Neither calculated nor measured, every value below is a machine-learned model's estimate of what the named method would find. Some random noise has been added.

For one Pd atom in place of a host Mo atom next to the P_Se substitutional defect in single-layer MoSe2, surrogate hybrid DFT (HSE06) gives the neutral-pair binding energy (positive when the pair is more stable than its separate neutral parts) as 0.9 eV.
Method: surrogate hybrid DFT (HSE06); property: binding energy (positive if they attract) (between neutral defects); structure: Be incorporated on the Ga sublattice neighboring interstitial N in zinc-blende GaSb; value: about 1.5 eV.
Property: E_b for neutral defects (energy released on pairing); system: interstitial Ta next to interstitial Ti in zinc-blende ZnSe (F-43m); surrogate hybrid DFT (HSE06) value: 1.96 eV.
With the surrogate hybrid DFT (HSE06) functional, the association energy for neutral defects (positive if bound) for Sb on N's site next to W on B's site in BN (F-43m) works out to 0.59 eV.
The binding energy of the complex for neutral pair from neutral constituents (positive if bound) for Ru_Al-O_i in 2H-AlN, according to surrogate hybrid DFT (HSE06), is about 1.4 eV.
Surrogate hybrid DFT (HSE06) predicts the binding energy Eb for neutral defects (isolated defects minus complex) for Mo on La's site next to Ni on La's site in hexagonal La2O3 (P-3m1) to be about 1.1 eV.
Question: For interstitial Al neighboring interstitial vanadium in zinc monoxide, what is the binding energy (positive if they attract) (between neutral defects) in surrogate hybrid DFT (HSE06)? Answer: 0.2 eV.
Surrogate hybrid DFT (HSE06) predicts the binding energy of the complex (neutral defects, isolated defects minus complex) for the Bi–H complex (BiO–HO) in tetragonal SrTiO3 (I4/mcm) to be -0.1 eV.
The surrogate hybrid DFT (HSE06) data give the association energy for neutral pair from neutral constituents (isolated defects minus complex) for the vacancy–Nb complex (VC–NbSi) in 3C-SiC as 1.9 eV.
